Compound & Symmetry & Method & ε_2 at 1.25 eV excluding the intraband (Drude) term \\
\hline
Nb4InB2As & P-6m2 & ML-r2SCAN & 28 \\
Ho6Si3GeIr9Rh3 & P21/m & ML-r2SCAN & 29 \\
tetragonal GaCuMg6 & I4/mmm & ML-r2SCAN & 47 \\
orthorhombic Ni2Co2Sc2ZrGe & Pmma & ML-r2SCAN & 27 \\
Ca7YInSi6Pd6 & P4/mmm & ML-r2SCAN & 19 \\
hexagonal Al3PtY2 & P63/mmc & ML-r2SCAN & 24 \\
hexagonal Al2Cu3Au & P6/mmm & ML-r2SCAN & 27 \\
tetragonal Pm2Zn6Fe3Ge3Ru3Rh3 & P4/mmm & ML-r2SCAN & 32 \\
tetragonal Sr2Pt4Ge3Ni & P-4m2 & ML-r2SCAN & 24 \\
ZrPtAl2 & Cmcm & ML-r2SCAN & 28 \\
orthorhombic Al3Pd4Ca2 & Cmce & ML-r2SCAN & 28 \\
Ni5Zn2Se & I4/mmm & ML-r2SCAN & 40 \\
La4PdIn3 & P4/mmm & ML-r2SCAN & 30 \\
tetragonal Bi2Ni2HfSc & I-42d & ML-r2SCAN & 4.4 \\
monoclinic SnZn2SbP & P21/m & ML-r²SCAN+rVV10 & 14 \\
tetragonal Al4Pd3NbLa2 & P-4m2 & ML-r2SCAN & 30 \\
cubic ZnNiMnHf & F-43m & ML-r2SCAN & 27 \\
V12WAl3 & Pmmm & ML-r2SCAN & 46 \\
Hf3Zr4Co2 & C2/m & ML-r2SCAN & 34 \\
tetragonal LaNa2 & I4/mcm & ML-r2SCAN & 25 \\
orthorhombic Sn3Co4InBaGe & Cmm2 & ML-r2SCAN & 26 \\
orthorhombic Te2Ge & Pnma & ML-r2SCAN & 19 \\
orthorhombic Sc3Y2Ge5 & Ibam & ML-r2SCAN & 23 \\
rhombohedral Ga3Cu6La2 & R-3c & ML-r2SCAN & 35 \\